ML-hybrid DFT (HSE06) predicts that Mg3Sr2N3F in P21/m (remark: without LO-TO splitting) has a maximum zone-center phonon frequency (no LO-TO splitting) of 618 1/cm.
ML-hybrid DFT (HSE06) gives a Zn-for-Hg substitution (Zn<sub>Hg</sub>) in orthorhombic Hg1 Pb1 Rb2 in Cmcm, #63 (remark: further charges may be stable) an ε(0/−1) − E<sub>v</sub> of 0.51 eV.
ML-r²SCAN+rVV10 with HSE06 band edges predicts that I4/mmm Ba2SnO4(001) on F-43m GaAs(110) has a band offset VBM(Ba<sub>2</sub>SnO<sub>4</sub>) − VBM(GaAs) of -1.89 eV.
ML-DFT (r2SCAN) predicts that tetragonal Ir1 Na1 Si4(001) surface in I-4m2, #119 has a WF of 2.88 eV.
ML-r²SCAN+rVV10 gives silicon aluminum oxynitride glass (Al/(Si+Al) = 0.29, N/(N+O) = 0.73) (remark: a learned potential made the glass) an energy of formation of -1.60 eV per atom.
ML-r²SCAN+rVV10 predicts that Sb<sub>0.68</sub>S<sub>0.21</sub>Se<sub>0.11</sub> glass (remark: a learned potential made the glass) has a mass density (ρ) of 5.40 g/cc.
ML-DFT (r2SCAN) gives the neutral Mn vacancy (V<sub>Mn</sub>) in hexagonal Ge1 Mn1 Ti1 in P-62m, #189 (Mn-rich) an energy of formation of 1.51 eV.
ML-hybrid DFT (HSE06) predicts that rhombohedral ordered Mg<sub>0.75</sub>Cd<sub>0.25</sub>S in R-3m, #166 has a predicted bandgap energy of 2.92 eV.
ML-r²SCAN with hybrid band edges predicts that amorphous Tl<sub>0.7</sub>Al<sub>0.3</sub>O<sub>1.5</sub>/InP (remark: a learned potential made the glass; this method failed a lab check) has a conduction-band offset ΔE<sub>c</sub> (Tl<sub>0.7</sub>Al<sub>0.3</sub>O<sub>1.5</sub> relative to InP) of 0.89 eV.
ML-r²SCAN with HSE06 band edges predicts that the AuCu/N-terminated diamond(110) interface (remark: this method failed a lab check) has a Schottky barrier to the conduction band of 2.30 eV.
ML-r²SCAN+rVV10 gives hexagonal C<sub>12</sub>H<sub>14</sub>N<sub>4</sub>S<sub>2</sub> in P6<sub>3</sub>/mmc, #194 an effective hole mass of 5.3 m_e.
ML-r²SCAN with HSE06 band edges predicts that a Zn-for-Sc substitution (Zn<sub>Sc</sub>) in trigonal In2 O9 Sc4 in P-3c1, #165 (remark: further charges may be stable) has an ε(0/−1) − E<sub>v</sub> of 1.18 eV.
ML-r²SCAN+rVV10 with HSE06 band edges predicts that Im-3m W(110) on P-3m1 SrMg2Sb2(0001) (remark: this method failed a lab check) has a Schottky barrier to the conduction band of 0.23 eV.
ML-DFT (r2SCAN) gives the (Co_Ir + Ir_Co) defect complex in orthorhombic Co5 Ir1 Sc6 in Cmmm, #65 (charge: 0) an energy required to interchange two atoms on nearby lattice sites of -0.12 eV.
ML-DFT (r2SCAN) predicts that orthorhombic Hg5 La2 Sn3 in Cmmm, #65 has a ΔE<sub>f</sub> of -0.41 eV per atom.
ML-DFT (r2SCAN) gives rhombohedral Al2 V3 W3(0001) surface in R32, #155 a surface energy γ of 2.86 J/m2.
ML-DFT (r2SCAN) gives Ca2RhZn in Amm2 a bulk modulus of 46.0 GPa.
ML-r²SCAN+rVV10 gives C6H8Br2HgN2 in P-1 an electron effective mass of 2.59 m_e.
ML-r²SCAN+rVV10 with HSE06 band edges gives a Zn-for-Th substitution (Zn<sub>Th</sub>) in tetragonal thorium nitride iodide in P4/nmm, #129 (in the growth that favours it most) (remark: further charges may be stable) a defect formation energy E^f for a mid-gap Fermi level of 2.84 eV.
ML-r²SCAN+rVV10 predicts that monoclinic Mg9 P20 Pd1 Si10 in P2<sub>1</sub>/c, #14 (temperature: 300) has a mean κ<sub>lat</sub> at 300 K with no phonon–isotope scattering (r2SCAN phonon BTE) of 6.1 W m-1 K-1.
ML-HSE06 + spin-orbit coupling gives Si0.3125Ge0.6875/GaAs on In0.5Al0.5As(001) (remark: this method failed a lab check) a band offset VBM(Si<sub>0.3125</sub>Ge<sub>0.6875</sub>) − VBM(GaAs) of 0.32 eV.
ML-hybrid DFT (HSE06) gives Te<sub>0.55</sub>As<sub>0.3</sub>Se<sub>0.1</sub>Si<sub>0.05</sub> glass (remark: a learned potential made the glass) a predicted band gap excluding tail states of 1.45 eV.
ML-r²SCAN+U+rVV10 gives orthorhombic F7 Mn2 in Cmmm, #65 an electron effective mass of 1.31 m_e.
ML-r²SCAN+rVV10 gives cubic Co<sub>2</sub>MnGa(111) on top of hexagonal NbSe<sub>2</sub>(0001) (remark: this method failed a lab check) an ideal work of separation of 2.33 J/m2.
ML-RPBE gives the (010) surface of AgZr3 in Imm2 an E<sub>ads</sub> of HCOO (RPBE) of -3.30 eV.
ML-DFT (r2SCAN) gives orthorhombic Ag1 O6 Ta1 W1 in Ima2, #46 a predicted bandgap energy of 2.66 eV.
ML-DFT (r2SCAN) gives CsNiV3O9 in P-6c2 (at 300 K) an isotope-pure lattice thermal conductivity (LTC) of 1.56 W m-1 K-1.
ML-hybrid DFT (HSE06) gives CaZn2S3 in Cmc21 a predicted bandgap energy of 3.65 eV.
ML-DFT (r2SCAN) predicts that rhombohedral Ca1 Ir2 Ni2 Si2 Te6 in R-3m, #166 has a plasma frequency ω<sub>p</sub> of 1.88 eV.
ML-r²SCAN with HSE06 band edges predicts that Se on P's site in CdP2 in I4122 (in the growth that favours it most) (remark: further charges may be stable) has a defect formation energy E^f for a mid-gap Fermi level of 1.15 eV.
ML-DFT (r2SCAN) predicts that Sc5Au4Te in Pmmm has a room-temperature resistivity of 51 μΩ·cm.
an ML model of the study of adsorption in HSE06+D4 (starting from r²SCAN+rVV10's structures) gives tetragonal Ag1 Au2 Nb1(110) surface in P4/mmm, #123 a HSE06-D4 adsorption energy of COOH of -1.74 eV.